Neural-network predictions for materials that may not exist (not simulated directly).

[ML-HSE06] amorphous Si79Sc21 oxynitride with 7% N (remark: a learned potential made the glass): estimated electronic gap counting tail states = 4.97 eV